Surrogate-model predictions

crystal; symmetry; case; method; remark; result
zincblende TeZn; -; gallium–molybdenum complex (GaZn–MoZn); ML-DFT-HSE06; shallow levels aren't counted; (+2/+1) level relative to the valence band maximum 0.35 eV
cubic In2O3; -; hafnium–chlorine complex (Hf(In)–Cl(i)); ML-DFT-HSE06; -; E_b for Hf(In)[+1] + Cl(i)[+1] → (Hf(In)-Cl(i))[+2] (energy cost of separating the pair) -0.2 eV
monoclinic HfO2; -; Pd(i) migration, singly positive; estimated DFT-HSE06; -; migration barrier 2.86 eV
cubic SZn; -; silicon–vacancy complex (SiZn–VS); surrogate DFT-HSE06; -; E_b for Si(Zn)[+2] + V(S)[+2] → (Si(Zn)-V(S))[+4] (energy cost of separating the pair) -1.77 eV
wurtzite AlN; P63mc; Se on N's site next to Y on Al's site; surrogate DFT-HSE06; shallow levels aren't counted; (+1/0) level relative to the valence band maximum 5.03 eV
fluorite CaF2; -; cobalt–oxygen complex (Co(i)–O(i)); ML-estimated DFT-HSE06; shallow levels aren't counted; (+2/+1) level relative to the valence band maximum 2.88 eV
4H-CSi; -; scandium–vacancy pair moving on the carbon sublattice, doubly negative; ML-DFT-r2SCAN; -; migration barrier 4.05 eV
HfO4Zr; No. 7; arsenic–silicon complex (AsHf–SiHf), ordered alloy structure; ML-estimated DFT-HSE06; shallow levels aren't counted; (+1/−1) level relative to the valence band maximum 3.48 eV
zincblende AlAs; -; Be(i) migration, doubly positive; ML-estimated DFT-r2SCAN; -; migration barrier 0.47 eV
θ-Al2O3; No. 12; barium–tantalum complex (BaAl–TaAl); ML-predicted DFT-HSE06; -; E_b for Ba(Al)[0] + Ta(Al)[+2] → (Ba(Al)-Ta(Al))[+2] (energy cost of separating the pair) 0.44 eV
zincblende GeSi; No. 216; tin–sodium complex (Sn(Ge)–Na(i)), ordered alloy structure; ML-estimated DFT-HSE06; -; E_b for neutral pair from neutral constituents (energy cost of separating the pair) 0.11 eV
diamond cubic Si; Fd-3m; Ag on Si's site next to interstitial Co; ML-DFT-HSE06; shallow levels aren't counted; acceptor ionization energy (0/−1) 0.8 eV
β-N4Si3; No. 176; magnesium–niobium complex (MgSi–NbSi); ML-estimated DFT-HSE06; -; E_b for neutral pair from neutral constituents (energy cost of separating the pair) 3.58 eV
m-O2Zr; -; barium–nitrogen complex (BaZr–NO); estimated DFT-HSE06; -; E_b for E_F = E_v + E_g/2 (energy cost of separating the pair) -0.19 eV
bixbyite O3Sc2; -; Co(i) migration, triply positive; ML-estimated DFT-HSE06; -; migration barrier 1.95 eV
tetragonal SrTiO3; I4/mcm; Sc on Ti's site next to Ta on Sr's site; surrogate DFT-HSE06; -; E_b for Sc(Ti)[−1] + Ta(Sr)[+3] → (Sc(Ti)-Ta(Sr))[+2] (energy cost of separating the pair) 0.2 eV
hexagonal La2O3; P-3m1; B on La's site next to Be on La's site; ML-estimated DFT-HSE06; -; E_b for B(La)[0] + Be(La)[−1] → (B(La)-Be(La))[−1] (energy cost of separating the pair) 0.39 eV
alpha-quartz O2Si; -; silver–phosphorus complex (AgSi–PO); estimated DFT-HSE06; shallow levels aren't counted; (+3/+2) level relative to the valence band maximum 1.43 eV
zinc-blende GaAs; F-43m; Hf on Ga's site next to interstitial K; ML-DFT-HSE06; shallow levels aren't counted; (+2/0) level relative to the valence band maximum 1.27 eV
Y3Al5O12; Ia-3d; vanadium migration by the interstitial mechanism, garnet, charge +2; surrogate DFT-HSE06; -; migration barrier 1.2 eV
cubic AsB; No. 216; carbon–fluorine complex (CAs–FAs); ML-estimated DFT-HSE06; -; E_b for n-type limit, E_F = E_c (energy cost of separating the pair) 0.03 eV
wurtzite ZnO; P6_3mc, no. 186; pair made of lithium replacing zinc and boron replacing zinc; estimated DFT-HSE06; -; E_b for neutral pair from neutral constituents (energy cost of separating the pair) 3.03 eV
2H-MoS2; -; magnesium–cobalt complex (Mg(Mo)–Co(i)); ML-estimated DFT-HSE06; -; E_b for Mg(Mo)[−2] + Co(i)[+1] → (Mg(Mo)-Co(i))[−1] (energy cost of separating the pair) 1.27 eV
rutile O2Ti; -; H(i) migration, singly negative; ML-estimated DFT-r2SCAN; -; migration barrier 0.72 eV